Within ML-r2SCAN with HSE06 band edges, a F monovacancy in TlSmF4 (space group Pnma, No. 62) (in the growth that favours it most) (remark: further charges may be stable) is found to have a defect formation energy at mid-gap of 0.9 eV.
Within ML-r2SCAN+rVV10, a KBiP2O7(010) slab (space group P2_1/c, No. 14) (from the bulk band edges) is found to have a valence band maximum below the vacuum level of 7.1 eV.
Within ML-r2SCAN+U, CuNiFeGaO5 (space group Pm, No. 6) is found to have a B0 of 177 GPa.
Within ML-r2SCAN+rVV10, the Bi2Sn2O7 (110)/NaBr (110) interface (remark: this method failed a lab check) is found to have a work of separation W_sep of 0.4 J m-2.
Within ML-DFT (r2SCAN), amorphous Si42La21Y21Mg16 oxide (remark: a learned potential made the glass) is found to have a ΔE_form of -3.3 eV atom⁻¹.
Within ML-r2SCAN+U, Sm2MgMnO6 (space group C2/m, No. 12) is found to have a B0 of 174 GPa.
The (110) surface of SrCu9Co2 (space group I41/amd) was studied in ML-DFT (r2SCAN), where its vacuum work function equals 3.6 eV.
amorphous Ca81Mg19 oxynitride with 60% N was studied in ML-r2SCAN+rVV10 (remark: a learned potential made the glass), where its Young modulus equals 60 GPa.
Within ML-DFT (r2SCAN), a TiTc2Bi(110) slab (space group Fm-3m, No. 225) is found to have a vacuum work function of 4.2 eV.
SrLa4Ti3In12 (space group P-1, No. 2) was studied in ML-DFT (r2SCAN), where its B0 equals 60 GPa.
Ni5Cu4 (space group P-3m1, No. 164) was studied in ML-DFT (r2SCAN), where its shear modulus equals 80 GPa.
Y6MgZr2O14 (space group C2/c, No. 15) was studied in ML-r2SCAN+U, where its shear modulus equals 68 GPa.